Estimates for ideal, clean interfaces

Compound	Theory	Remark	Result
cubic Fe(110)/tetragonal YPO4(110)	ML-r2SCAN+rVV10	this method failed a lab check: work of separation	interface separation energy 1.06 J/m2
hexagonal AuSn(10-10)/orthorhombic Ni2Si(100)	ML-r2SCAN+rVV10	-	interface separation energy 2.26 J/m2
cubic FeNi3(111)/fcc Cu(110)	ML-r2SCAN+rVV10	-	interface separation energy 3.33 J/m2
cubic SrMg(100)/cubic Laves phase LuIr2(100)	ML-r2SCAN+rVV10	-	interface separation energy 3.01 J/m2
rhombohedral Ni3Se2(10-11)/cubic CdSe(110)	ML-r2SCAN+rVV10	this method failed a lab check: work of separation	interface separation energy 0.66 J/m2
cubic CsHgF3(100)/orthorhombic LaFeO3(100)	ML-r2SCAN+rVV10	-	interface separation energy 1.68 J/m2
tetragonal CoPt(101)/orthorhombic FeAl6(111)	ML-r2SCAN+rVV10	-	interface separation energy 3.85 J/m2
Fd-3m Mg2GeO4(110) on Pnma LaLuO3(001)	ML-r2SCAN+rVV10	-	interface separation energy 2.83 J/m2
body-centered cubic Na(111)/H-phase Ti2AlN(0001)	ML-r2SCAN+rVV10	-	interface separation energy 1.55 J/m2
hexagonal BaAgP(0001)/cubic SnTe(111)	ML-r2SCAN+rVV10	-	interface separation energy 1.37 J/m2
Pnma NiSi(111) on P63/mmc Tl(10-11)	ML-r2SCAN+rVV10	-	interface separation energy 1.78 J/m2
Im-3m Ta(110) on C2/m Lu2Si2O7(010)	ML-r2SCAN+rVV10	this method failed a lab check: work of separation	interface separation energy 1.51 J/m2
TiN(001) in contact with LaB6(111)	ML-r2SCAN+rVV10	this method has passed no lab check, and failed one on pairs that react	work of interfacial separation per unit area 0.96 J/m2
orthorhombic ZrGe2(001)/cubic ScS(100)	ML-r2SCAN+rVV10	-	interface separation energy 1.46 J/m2
Fm-3m KI(100) on Pcca BiGaO3(100)	ML-r2SCAN+rVV10	-	interface separation energy 0.57 J/m2
Pm-3m VTc(110) on I-42d CuPN2(101)	ML-r2SCAN+rVV10	this method failed a lab check: work of separation	interface separation energy 3.51 J/m2
MgCu2-type YPt2(100)/tetragonal AgLaOS(102)	ML-r2SCAN+rVV10	this method failed a lab check: work of separation	interface separation energy 1.77 J/m2
hexagonal La(0001)/α-Ti2Se(100)	ML-r2SCAN+rVV10	-	interface separation energy 2.34 J/m2
Ru(0001) in contact with Mo2N(101)	ML-r2SCAN+rVV10	this method has passed no lab check, and failed one on pairs that react	work of interfacial separation per unit area 4.31 J/m2
D03 Fe3Si(111)/hexagonal Ru(0001)	ML-r2SCAN+rVV10	-	interface separation energy 4.42 J/m2
P6/mmm BaAg5(11-21) on Pnma SrZnO2(100)	ML-r2SCAN+rVV10	this method failed a lab check: work of separation	interface separation energy 1.1 J/m2
cubic CoSi2(110)/anosovite-type Ta3N5(001)	ML-r2SCAN+rVV10	this method failed a lab check: work of separation	interface separation energy 1.97 J/m2
orthorhombic BaAg2(011)/orthorhombic GeSe(100)	ML-r2SCAN+rVV10	this method failed a lab check: work of separation	interface separation energy 0.84 J/m2
orthorhombic MoP2(010)/L12-ordered CuAu3(111)	ML-r2SCAN+rVV10	-	interface separation energy 1.74 J/m2
P3121 IrGe4(0001) on R-3m Ba3Nb2O8(0001)	ML-r2SCAN+rVV10	this method failed a lab check: work of separation	interface separation energy 0.73 J/m2
TiO2(112) (I41/amd)/cubic CuBr(110)	ML-r2SCAN+rVV10	-	interface separation energy 0.21 J/m2
cubic SrZrO3(100)/tetragonal Ba3In2O6(001)	ML-r2SCAN+rVV10	-	interface separation energy 2.55 J/m2
P4/mmm CoPt(101) on I4/mcm Mo5Si3(110)	ML-r2SCAN+rVV10	-	interface separation energy 4.08 J/m2
orthorhombic LiC(101)/trigonal MgBr2(0001)	ML-r2SCAN+rVV10	-	interface separation energy 0.24 J/m2
trigonal Co2AlSi2(0001)/cubic TmAu(110)	ML-r2SCAN+rVV10	-	interface separation energy 2.93 J/m2
cubic NaCl(110)/orthorhombic CaTiO3(001)	ML-r2SCAN+rVV10	-	interface separation energy 0.87 J/m2
CaFe2O4-type SrY2O4(001)/cubic ZnAl2O4(110)	ML-r2SCAN+rVV10	-	interface separation energy 1.85 J/m2